At the ML-r2SCAN meta-GGA level, tetragonal DyPt2Ge2 (space group I4/mmm) shows an elastic stiffness C12 of 86 GPa.

At the ML-r2SCAN meta-GGA level, Pd5GeAs (space group P4/mmm) shows an elastic stiffness C12 of 148 GPa.

At the ML-r2SCAN meta-GGA level, Zr3Ir2Au4 (space group C2/m) shows an elastic stiffness C12 of 153 GPa.

According to ML-r2SCAN meta-GGA, cubic Al4Ge3O12 (space group I-43d) has an elastic stiffness C12 of 82 GPa.

According to ML-r²SCAN+rVV10, tetragonal Ni2SnP (space group I-42d) has an elastic stiffness C12 of 109 GPa.

According to ML-r²SCAN+U, CaMgCoF6 (space group P-31c) has an elastic stiffness C12 of 70 GPa.

At the ML-r2SCAN meta-GGA level, tetragonal BaGe2P2 (space group P42mc) shows an elastic stiffness C12 of 29 GPa.

At the ML-r²SCAN+rVV10 level, tetragonal LiSr2InSe4 (space group I-42m) shows an elastic stiffness C12 of 25 GPa.

According to ML-r2SCAN meta-GGA, rhombohedral LuOF (lutetium oxyfluoride) (space group R-3m) has an elastic stiffness C12 of 125 GPa.

At the ML-r2SCAN meta-GGA level, Sm4Co3Al16 (space group P4/mmm) shows an elastic stiffness C12 of 56 GPa.

At the ML-r2SCAN meta-GGA level, monoclinic MgZn4Ni12Pt (space group C2/m) shows an elastic stiffness C12 of 145 GPa.

According to ML-r2SCAN meta-GGA, orthorhombic VIn7CuSn3PtRh (space group Pmmm) has an elastic stiffness C12 of 59 GPa.

According to ML-r2SCAN meta-GGA, Ca2Hf6Mn4Pd7Rh3 (space group P4mm) has an elastic stiffness C12 of 94 GPa.

According to ML-r2SCAN meta-GGA, orthorhombic GdNiAs (space group Fmmm) has an elastic stiffness C12 of 77 GPa.

According to ML-r2SCAN meta-GGA, tetragonal Sr5Sc (space group P4/mmm) has an elastic stiffness C12 of 8 GPa.

At the ML-r2SCAN meta-GGA level, monoclinic Y5NCl8 (space group C2/m) shows an elastic stiffness C12 of 20 GPa.